Surrogate-model predictions

Within ML-r2SCAN+rVV10, the D022 NbGa3(101)/zircon-type yttrium orthovanadate (100) interface (remark: this method failed a lab check: work of separation) is found to have a work of separation W_sep of 0.87 J m⁻².

Within ML-r2SCAN+rVV10, the trigonal silicon nitride (10-10)/cubic gallium nitride (110) interface is found to have a work of separation W_sep of 2.52 J m⁻².

the hexagonal SrPd5(10-10)/CsCl-type LiTl(100) interface was studied in ML-r2SCAN+rVV10, where its work of separation W_sep equals 2.76 J m⁻².

Within ML-r2SCAN+rVV10, Fm-3m NiSi2(111) on Pmn21 Cu2CdGeS4(010) (remark: this method failed a lab check: work of separation) is found to have a work of separation W_sep of 1.09 J m⁻².

the orthorhombic scandium monogermanide (001)/rock-salt magnesium oxide (100) interface was studied in ML-r2SCAN+rVV10 (remark: this method failed a lab check: work of separation), where its work of separation W_sep equals 0.63 J m⁻².

Within ML-r2SCAN+rVV10, R-3 Ba2BiSbO6(0001) on R-3m GaGeTe(0001) is found to have a work of separation W_sep of 0.3 J m⁻².

the kesterite Cu2ZnGeTe4(001)/orthorhombic strontium zirconate (010) interface was studied in ML-r2SCAN+rVV10, where its work of separation W_sep equals 1.14 J m⁻².

Within ML-r2SCAN+rVV10, Pm-3m ScRh3(110) on I4/mmm SnF4(001) (remark: this method failed a lab check: work of separation) is found to have a work of separation W_sep of 2.13 J m⁻².

Within ML-r2SCAN+rVV10, the cubic lanthanum tristannide (100)/cubic lutetium monosulfide (100) interface is found to have a work of separation W_sep of 1.38 J m⁻².

the cubic titanium carbide (100)/hexagonal LaCu2(10-11) interface was studied in ML-r2SCAN+rVV10, where its work of separation W_sep equals 2.18 J m⁻².

Within ML-r2SCAN+rVV10, the bcc sodium(110)/hexagonal manganese antimonide (10-10) interface is found to have a work of separation W_sep of 1.26 J m⁻².

the fcc palladium(111)/orthorhombic cobalt digermanide (110) interface was studied in ML-r2SCAN+rVV10, where its work of separation W_sep equals 3.66 J m⁻².

Within ML-r2SCAN+rVV10, the tetragonal Ta4N5(100)/tetragonal niobium arsenide (001) interface is found to have a work of separation W_sep of 3.84 J m⁻².

the cubic iridium(110)/cubic indium antimonide (100) interface was studied in ML-r2SCAN+rVV10 (remark: this method failed a lab check: work of separation), where its work of separation W_sep equals 3.29 J m⁻².

the rock-salt indium monotelluride (100)/cubic potassium zinc fluoride (100) interface was studied in ML-r2SCAN+rVV10 (remark: this method failed a lab check: work of separation), where its work of separation W_sep equals 0.48 J m⁻².

Within ML-r2SCAN+rVV10, the ZrSi2-type hafnium digermanide (010)/tetragonal zinc germanium arsenide (100) interface (remark: this method failed a lab check: work of separation) is found to have a work of separation W_sep of 1.63 J m⁻².

Cmce Ga(001) on Fm-3m Rh(100) was studied in ML-r2SCAN+rVV10, where its work of separation W_sep equals 4.36 J m⁻².

Within ML-r2SCAN+rVV10, the tetragonal tin(100)/rhombohedral Zr3O(11-23) interface is found to have a work of separation W_sep of 2.76 J m⁻².

Within ML-r2SCAN+rVV10, the orthorhombic strontium zirconate (001)/monoclinic lanthanum tantalate (100) interface is found to have a work of separation W_sep of 1.27 J m⁻².

the hexagonal vanadium aluminum carbide (0001)/hexagonal Mo2GaC(0001) interface was studied in ML-r2SCAN+rVV10, where its work of separation W_sep equals 5.86 J m⁻².

Within ML-r2SCAN+rVV10, the cubic yttrium hexaboride (111)/cubic zinc ferrite (111) interface (remark: this method failed a lab check: work of separation) is found to have a work of separation W_sep of 1.58 J m⁻².

Within ML-r2SCAN+rVV10, the α-MoB-type tungsten monoboride (110)/lithium(110) interface (remark: this method has passed no lab check, and failed one on pairs that react) is found to have a work of separation W_sep of 2.47 J m⁻².

Within ML-r2SCAN+rVV10, the tetragonal niobium phosphide (103)/orthorhombic dicalcium silicide (100) interface (remark: this method failed a lab check: work of separation) is found to have a work of separation W_sep of 1.4 J m⁻².

the cubic Pd3Sn(110)/cubic germanium(110) interface was studied in ML-r2SCAN+rVV10 (remark: this method failed a lab check: work of separation), where its work of separation W_sep equals 2.67 J m⁻².